Values estimated by a neural network for real and hypothetical materials:

Q: What does ML-r²SCAN+rVV10 give for AgBiSnSe₄ in C2, #5?
A: The elastic constant (C11) is 56 GPa.

Task: estimate the ML-HSE06 result for Ag3TlO2 in Pnma.
Answer: predicted band gap with spin-orbit coupling 1.82 eV

Task: estimate the ML-r²SCAN+rVV10 result for the (101) surface plane of K₂NaAlP₂ in Ibam, #72.
Answer: filled surface states above valence top 0.133 eV

Task: estimate the ML-r2SCAN result for Mg5Sc2AlIn3Ag8 in C2/m.
Answer: highest plasma frequency 5.08 eV